| compound | theory | remark | n-type Schottky barrier [eV] |
|---|---|---|---|
| TaAl3 on GaN(000-1) | ML-r²SCAN with HSE06 band edges | this method failed a lab check | 0.16 |
| Mo₂N on a Si (001) substrate | ML-r²SCAN with HSE06 band edges | this method failed a lab check | 0.56 |
| LaGa₂ on an InGaAs₂ (001) substrate | ML-r²SCAN with HSE06 band edges | this method failed a lab check | -0.35 |
| Ru2Si on 4H-SiC(000-1) | ML-r²SCAN with HSE06 band edges | this method failed a lab check | 1.28 |
| ZrBi on InGaP2(001) | ML-r²SCAN with HSE06 band edges | this method failed a lab check | 0.65 |
| HfN on a β-Ga₂O₃ (010) substrate | ML-r²SCAN with HSE06 band edges | this method failed a lab check | 0.09 |
| La₃Sn₇ on a c-BN (001) substrate | ML-r²SCAN with HSE06 band edges | this method failed a lab check | 3.71 |
| YPb₃ on a Ge (111) substrate | ML-r²SCAN with HSE06 band edges | this method failed a lab check | 0.37 |
| Ir₂Si on a SiGe (110) substrate | ML-r²SCAN with HSE06 band edges | this method failed a lab check | 0.81 |
| HfC on a Si (001) substrate, with interfacial Ag | ML-r²SCAN with HSE06 band edges | this method failed a lab check | 0.37 |
| Ti₂Ga on a β-Ga₂O₃ (001) substrate | ML-r²SCAN with HSE06 band edges | this method failed a lab check | -0.02 |
| TiSb on a 6H-SiC (0001̄) substrate | ML-r²SCAN with HSE06 band edges | this method failed a lab check | 0.88 |
| Hf5Sn3 on H-terminated diamond(110) | ML-r²SCAN with HSE06 band edges | this method failed a lab check | 4.91 |
| Mg₅Ga₂ on a GaN (0001̄) substrate | ML-r²SCAN with HSE06 band edges | this method failed a lab check | 0.50 |
| AuGa on an InAlAs₂ (001) substrate | ML-r²SCAN with HSE06 band edges | this method failed a lab check | 0.68 |
| YH₂ on a 4H-SiC (0001) substrate | ML-r²SCAN with HSE06 band edges | this method failed a lab check | 0.93 |
| TiPt₈ on a Si (111) substrate, with interfacial C | ML-r²SCAN with HSE06 band edges | this method failed a lab check | 0.76 |
| ReO3 on Si(001), with segregated W | ML-r²SCAN with HSE06 band edges | this method failed a lab check | 0.50 |
| LaPd5 on InGaAs2(001) | ML-r²SCAN with HSE06 band edges | this method failed a lab check | -0.10 |
| HfB₂ on a Ge (110) substrate | ML-r²SCAN with HSE06 band edges | this method failed a lab check | 0.46 |
| Mo3Ge on Si(110) | ML-r²SCAN with HSE06 band edges | this method failed a lab check | 0.47 |
| Ti3Pt5 on diamond(110) | ML-r²SCAN with HSE06 band edges | this method failed a lab check | 4.26 |
| V₂AlC on a diamond (110) substrate | ML-r²SCAN with HSE06 band edges | this method failed a lab check | 4.40 |
| Zr3Au on CdTe(001) | ML-r²SCAN with HSE06 band edges | this method failed a lab check | 0.31 |
| ScRh3 on diamond(001) | ML-r²SCAN with HSE06 band edges | this method failed a lab check | 4.19 |
| Ni₅Ga₃ on a ZnS (001) substrate | ML-r²SCAN with HSE06 band edges | this method failed a lab check | 1.39 |
| NbNi₃ on an AlGaSb₂ (001) substrate | ML-r²SCAN with HSE06 band edges | this method failed a lab check | 0.52 |
| Ta₂Si on a GaSb (001) substrate | ML-r²SCAN with HSE06 band edges | this method failed a lab check | 0.42 |
| ZrB₂ on a CdSe (0001) substrate | ML-r²SCAN with HSE06 band edges | this method failed a lab check | -0.41 |
| Pd₂Ga on a ZnO (101̄0) substrate | ML-r²SCAN with HSE06 band edges | this method failed a lab check | 0.12 |
| YTe on Si(111), with segregated Y | ML-r²SCAN with HSE06 band edges | this method failed a lab check | 0.36 |
| TaRh₃ on a Ge (111) substrate | ML-r²SCAN with HSE06 band edges | this method failed a lab check | 0.65 |